# Neural-network predictions for possibly hypothetical materials (not simulated directly)

Calculations on the (001) surface of NaTi(SO4)2 (space group C2/m, #12) with ML-r2SCAN meta-GGA yield an E_vac − E_VBM of 3.79 eV.
With ML-r²SCAN+rVV10, we obtain for the (011) surface of Ba2RaGa12Te7Se14 (space group P-1, #2) an E_vac − E_VBM of 5.52 eV.
With ML-r2SCAN meta-GGA, we obtain for the (001) surface of CdSe (space group F-43m, #216) an E_vac − E_VBM of 5.76 eV.
With ML-r²SCAN+rVV10, we obtain for the (110) surface of In3AsTe2S (space group Pmn2_1, #31) an E_vac − E_VBM of 5.67 eV.
Calculations on the (1-10) surface of Na2S2O7 (space group P-1, #2) with ML-r2SCAN meta-GGA yield an E_vac − E_VBM of 7.67 eV.
Calculations on the (110) surface of Al12V3CrO18F6 (space group P-1) with ML-r2SCAN meta-GGA yield an E_vac − E_VBM of 3.64 eV.
Calculations on the (110) surface of Li2CuIn2AlTe6 (space group I-42d) with ML-r2SCAN meta-GGA yield an E_vac − E_VBM of 5.39 eV.
With ML-r2SCAN meta-GGA, we obtain for the (012) surface of CsCuSe4 (space group P2_12_12_1, #19) an E_vac − E_VBM of 4.24 eV.
Calculations on the (120) surface of beta-NH4LiSO4 (space group Pna2_1, #33) with ML-r2SCAN meta-GGA yield an E_vac − E_VBM of 6.33 eV.
Calculations on the (20-1) surface of VSb3P2Pb3O15 (space group C2/m, #12) with ML-r²SCAN+rVV10 yield an E_vac − E_VBM of 5.70 eV.
Calculations on the (001) surface of Li5InSe4 (space group Pmmn, #59) with ML-r²SCAN+rVV10 yield an E_vac − E_VBM of 5.35 eV.
Calculations on the (010) surface of CuCaLaTe3 (space group Cm, #8) with ML-r²SCAN+rVV10 yield an E_vac − E_VBM of 4.68 eV.